Estimates for ideal, clean interfaces

{"compound": "Cmcm VB(010) on Pnnm CuSe2(101)", "method": "estimated r2SCAN+rVV10", "work of separation W_sep [J m-2]": 4.11}
{"compound": "hexagonal zinc (0001)/monoclinic scandium niobate (010) stack", "method": "estimated r2SCAN+rVV10", "remark": "this method failed a lab check: work of separation", "work of separation W_sep [J m-2]": 0.57}
{"compound": "Pm-3n Nb3Pt(110) on Pmmn Cu3Al(100)", "method": "estimated r2SCAN+rVV10", "work of separation W_sep [J m-2]": 3.67}
{"compound": "Pd(111) on ZrSiO4(100) (zircon structure)", "method": "estimated r2SCAN+rVV10", "remark": "this method failed a lab check: a work of adhesion's change between two substrates", "work of separation W_sep [J m-2]": 1}
{"compound": "tetragonal tantalum phosphide (103)/bcc chromium (110) stack", "method": "estimated r2SCAN+rVV10", "work of separation W_sep [J m-2]": 3.64}
{"compound": "copper (111)/B-terminated magnesium diboride (0001) (aluminium diboride type) interface", "method": "estimated r2SCAN+rVV10", "remark": "this method has passed no lab check, and failed one on pairs that react", "work of separation W_sep [J m-2]": 4.03}
{"compound": "tetragonal dicobalt boride (110)/rhombohedral LiPb (101̄1) stack", "method": "estimated r2SCAN+rVV10", "work of separation W_sep [J m-2]": 2.77}
{"compound": "orthorhombic scandium monosilicide (010)/orthorhombic bismuth sulfide (100) stack", "method": "estimated r2SCAN+rVV10", "remark": "this method failed a lab check: work of separation", "work of separation W_sep [J m-2]": 1.28}
{"compound": "I4/mmm Y2BiO2(101) on Fm-3m Au(111)", "method": "estimated r2SCAN+rVV10", "work of separation W_sep [J m-2]": 1.28}
{"compound": "tetragonal diiron boride (001)/fcc thorium (110) stack", "method": "estimated r2SCAN+rVV10", "work of separation W_sep [J m-2]": 3.93}
{"compound": "trigonal IrGe₄ (101̄1)/CsCl-type YbIn (110) stack", "method": "estimated r2SCAN+rVV10", "work of separation W_sep [J m-2]": 1.89}
{"compound": "rock-salt indium monotelluride (100)/tetragonal Zr₂Ni (110) stack", "method": "estimated r2SCAN+rVV10", "work of separation W_sep [J m-2]": 2.46}
{"compound": "cubic ZrRu (100)/double perovskite tricalcium tungstate (010) stack", "method": "estimated r2SCAN+rVV10", "remark": "this method failed a lab check: work of separation", "work of separation W_sep [J m-2]": 2.7}
{"compound": "Fm-3m Au(110) on Fm-3m ScSe(100)", "method": "estimated r2SCAN+rVV10", "work of separation W_sep [J m-2]": 1.81}
{"compound": "γ-Li₃PO₄ (100)/orthorhombic Ba₃P₄ (010) stack", "method": "estimated r2SCAN+rVV10", "work of separation W_sep [J m-2]": 0.4}
{"compound": "P4/nmm LaOCl(001) on Fm-3m LiH(100)", "method": "estimated r2SCAN+rVV10", "work of separation W_sep [J m-2]": 0.23}
{"compound": "hexagonal Y₅Ge₃ (0001)/cubic Ni₃Ge (111) stack", "method": "estimated r2SCAN+rVV10", "work of separation W_sep [J m-2]": 2.77}
{"compound": "pyrochlore bismuth iridate (110)/cubic niobium-germanium (110) stack", "method": "estimated r2SCAN+rVV10", "work of separation W_sep [J m-2]": 5.12}
{"compound": "β-Ta₂N (101̄0)/cubic LaNi₂ (100) stack", "method": "estimated r2SCAN+rVV10", "work of separation W_sep [J m-2]": 3.58}
{"compound": "hexagonal tungsten carbide (101̄1)/L21 Co₂FeAl (111) stack", "method": "estimated r2SCAN+rVV10", "work of separation W_sep [J m-2]": 4.56}
{"compound": "cubic iridium (111)/titanium dioxide (101) (I4₁/amd) stack", "method": "estimated r2SCAN+rVV10", "remark": "this method failed a lab check: work of separation", "work of separation W_sep [J m-2]": 1.16}
{"compound": "orthorhombic thorium diselenide (101)/rhombohedral thorium(IV) nitride (0001) stack", "method": "estimated r2SCAN+rVV10", "work of separation W_sep [J m-2]": 0.76}
{"compound": "CrB-type tantalum monoboride (010)/rock-salt terbium arsenide (100) stack", "method": "estimated r2SCAN+rVV10", "work of separation W_sep [J m-2]": 2.7}
{"compound": "tantalum nitride (112̄0) (P6̄2m)/hexagonal ruthenium (0001) stack", "method": "estimated r2SCAN+rVV10", "work of separation W_sep [J m-2]": 3.13}